W2Co9Sb (space group P4/mmm, #123) / ML-r²SCAN / resistivity–mean free path product along the best axis 15.0 ×10⁻¹⁶ Ω m²
ScAuSe2 (space group Pmn21) / ML-r2SCAN+rVV10 and r2SCAN / maximum energy harvesting figure of merit 3.49 GPa
Ba6TiSe8 (space group Fm-3m) / ML-r2SCAN and r2SCAN+rVV10 / birefringence 0.005
Cs5AgAs2 (space group R-3m) / ML-r2SCAN+rVV10 / me*[001] 0.263 mₑ
BiHBaN4O (space group P21/c, #14) / ML-r2SCAN+rVV10 / phonon contribution to the Helmholtz free energy (T = 100 K) 101.3 meV/atom
CaInSn (space group P-6m2) / ML-r²SCAN / stiffness matrix element C11 81 GPa
PdBi2Ir4Zn (space group R-3m, #166) / ML-r²SCAN / density of states at the Fermi level 0.64 per eV per atom
Ag2FeS3 (space group Cc, #9) / ML-r²SCAN / bare conduction-electron plasma energy Ep 1.47 eV
K3Bi2LaS6 (space group C2/m, #12) / ML-r2SCAN+rVV10 shifted to the HSE06 gap / direct contribution to the absorption coefficient at 589 nm 0.0 per μm
NiRhSn2 (space group Pmc21, #26) / ML-r²SCAN / stiffness matrix element C44 64.7 GPa
LuInO3 (space group P63mc, #186), T = 300 K / ML-r²SCAN / percent of lattice heat conduction due to interband phonon tunneling 3.1
CuInW2O8 (space group C2/c, #15), magnesium on the indium site / ML-r2SCAN with HSE06 band edges (remark: further charges may be stable) / Ec − ε(0/−) 1.50 eV